Read every value below as a machine-learned estimate of what the stated method would give, not as a calculation or measurement. Some random noise has been added.

ML-HSE06 pair binding energy for a single H interstitial with Ta on the Ga sublattice as its nearest neighbour in GaSb (remark: all defects neutral): 1.8 eV.
For Pd(111) on BeO(10-10) (wurtzite structure) with a sheet density of 1.1e15 B atoms per cm² trapped beneath the film (remark: this method failed a lab check: a work of adhesion's change between two substrates), the work of separation (relaxed separated slabs minus the joined interface, per unit area, with the impurity on its preferred side) expected from ML-r2SCAN+rVV10 is about 0.5 J/m2.
With ML-HSE06, the pair dissociation energy (energy needed to split the neutral pair into isolated neutral defects) for a defect pair in SiGe, ordered as zinc blende (the real alloy is random) with vanadium substituting for Si next to an interstitial Co atom is 1.6 eV.
Question: For the vanadium interstitial at the plane of contact between Lu (hcp) and Si(001) (remark: an idealized interface), what is the bulk-to-interface segregation energy in ML-r2SCAN? Answer: about -1.73 eV.
The predicted interface segregation energy (lowest-energy interface site minus semiconductor bulk site) for the Nb3Ir/Si(111) interface with the W interstitial (remark: an idealized interface), using ML-r2SCAN, is -2.02 eV.
Within the ML-HSE06 approximation, the binding energy (drop in energy from two distant neutral defects to one neutral pair) for an extra vanadium atom between lattice sites directly beside Ga at a site normally held by C in C takes the value about 5.48 eV.
